crystal; space group; system; functional; remark; result
Ce2Mo4Nb; P4bm, no. 100; Nb–Mo antisite pair, charge: 0; ML-r²SCAN; -; total energy change on exchanging the positions of two nearby atoms -0.25 eV
titanium niobium barium tantalum oxide glass (Ti0.28Nb0.27Ba0.25Ta0.2O1.985); -; -; ML-r²SCAN+rVV10; a learned potential made the glass; ρ 5.33 g cm⁻³
crystalline MoScN2 on amorphous HfSiO4; -; -; ML-r²SCAN; a learned potential made the glass; ideal work of separation with unrelaxed surfaces 1.25 J/m2
CaN3Ti2(102) slab; Pnma, no. 62; -; ML-r²SCAN; -; work function φ 2.36 eV
amorphous alumina with a V3Bi metal gate; -; -; ML-r²SCAN; a learned potential made the glass; ideal work of separation with unrelaxed surfaces 0.40 J/m2
Rb2TbGaSi4O12; C2/c; -; ML-r²SCANh; -; E_f -2.98 eV atom⁻¹
As6Dy4S5Se5Te5; P21/m, no. 11; -; ML-r²SCAN; -; electron effective mass 0.28 m_0
F6GaW; R-3, no. 148; temp. 300 K; ML-r²SCAN+U; -; isotope-pure lattice thermal conductivity (LTC) 8.2 W/(m K)
CaZnOSe; P63mc; -; ML-r²SCAN; without LO-TO splitting; ω_max(Γ) 608 cm^-1
AgGaMn2O6; C2/c, no. 15; -; ML-r²SCANh; -; static dielectric constant 11.9
NiBiAg2; P42/nmc; -; ML-r²SCAN+rVV10; -; predicted band gap Eg 0.00 eV
Be5Se2Te3; I-4m2, no. 119; Br(Te); ML-r²SCAN with HSE06 band edges; further charges may be stable; (0/+) donor level above the valence band 2.44 eV
FeMnO3SeSr2(001) slab; P4/nmm, no. 129; from the bulk band edges; ML-HSE06; -; valence band maximum below the vacuum level 3.63 eV
GaNi2Zr; I4/mmm, no. 139; -; ML-r²SCAN; -; predicted band gap Eg 0.00 eV
CrS6V3(11-21) slab; P6322, no. 182; -; ML-r²SCAN; -; work function φ 5.09 eV
ScGa/4H-SiC(0001) Schottky contact; -; -; ML-r²SCAN with HSE06 band edges; this method failed a lab check; Schottky barrier to the conduction band 1.16 eV
GeSe; Pnma; N on Ge's site; ML-r²SCAN+rVV10 with HSE06 band edges; further charges may be stable; (−/0) acceptor level above the valence band 0.38 eV
SrHI (2L); -; -; ML-r²SCAN+rVV10; this method failed a lab check; separation energy per unit area 0.251 J/m2
Se-Sb-Ge glass (32 at.% Sb and 25 at.% Ge, balance Se); -; -; ML-r²SCAN with HSE06's shift; "a learned potential made the glass; this method failed a lab check"; predicted E_Tauc 0.66 eV
AuCaSnSr; F-43m, no. 216; -; ML-r²SCAN; -; shear modulus μ 17.6 GPa
amorphous Si78N15Bi7 oxide; -; -; ML-r²SCAN+rVV10; a learned potential made the glass; energy of formation ΔEf -2.71 eV atom⁻¹
Ga0.0625Al0.9375P/AlP0.8125As0.1875 heterojunction, strained to GaAs (001); -; -; ML-HSE06 + SOC; this method failed a lab check; band offset VBM(Al0.9375Ga0.0625P) − VBM(AlAs0.1875P0.8125) -0.04 eV
Ag14MgSn; P4/mmm, no. 123; -; ML-r²SCAN; -; E_f -0.03 eV atom⁻¹
hexagonal cadmium(0001)/monoclinic SrGa4O7(100) stack; -; -; ML-r²SCAN+rVV10; this method failed a lab check; work of separation per unit area 1.36 J/m2
Al32.8La5.4Mg3.3O54.4N4.1 glass; -; -; ML-r²SCAN+rVV10; a learned potential made the glass; energy of formation ΔEf -3.13 eV atom⁻¹
NaLi2Sc6As3S6; Cm; at 300 K; ML-r²SCAN; -; isotope-pure lattice thermal conductivity (LTC) 4.6 W/(m K)
Te-Ge-Sb glass (13 at.% Ge and 13 at.% Sb, balance Te); -; -; an ML model of a learned potential; -; ρ 5.70 g cm⁻³
Pb0.5Sr0.5SnO3/SrGe0.75Ti0.25O3 heterojunction, strained to SrSnO3 (001); -; -; an ML model of a dielectric-dependent hybrid + SOC; this method failed a lab check; band offset VBM(Sr0.5Pb0.5SnO3) − VBM(SrTi0.25Ge0.75O3) 0.21 eV
BRuTa(201) slab; Pmma, no. 51; -; ML-r²SCAN; -; work function φ 4.59 eV
ZnPH15C14Cl4; P21, no. 4; -; ML-r²SCAN+rVV10; without LO-TO splitting; ω_max(Γ) 3252 cm^-1
OPYZn(0001) slab; R-3m, no. 166; -; ML-r²SCAN; -; valence band maximum below the vacuum level 4.42 eV
Sr2CoO2Cl2 (2L); -; -; ML-r²SCAN+rVV10; this method failed a lab check; separation energy per unit area 0.367 J/m2